ML-r2SCAN+rVV10 predicts that AgCl<sub>5</sub>Na<sub>2</sub> [I4mm] has a mean electron mass of 2.2 m_e.
ML-r2SCAN+rVV10 gives C<sub>24</sub>H<sub>18</sub>N<sub>6</sub>O<sub>2</sub> [P-1] a mean electron mass of 6 m_e.
ML-HSE06 with spin-orbit coupling where it matters gives AlInOSSe [P2<sub>1</sub>/c] (carriers: electrons) a mean electron mass of 0.3 m_e.
ML-r2SCAN+rVV10 predicts that ordered ScSI<sub>0.5</sub>Br<sub>0.5</sub> [Pmm2] has a mean electron mass of 1.5 m_e.